Machine-learning estimates, not calculations

ML-HSE06 predicts that Ca on Al's site next to interstitial Na in α-Al2O3 has a pair binding energy (Ca_Al(-1) + Na_i(-1) → Ca_Al–Na_i(-2)) of 0.21 eV.
ML-predicted HSE06 predicts that Mg occupying one Hf site in the first coordination shell of a vacancy left by a missing Zr atom in HfZrO4 in Pc (an ordered alloy) has a neutral binding energy of 1.54 eV.
ML-estimated HSE06 predicts that P substituting for N next to an Y atom occupying a Ga site in α-GaN has a binding energy evaluated at the valence band's top of 0.24 eV.
ML-estimated HSE06 gives the Zn vacancy next to the Mn-on-In substitution in InGaZnO4 in P2/m (an ordered alloy) a complex binding energy for total charge +1 of 0.15 eV.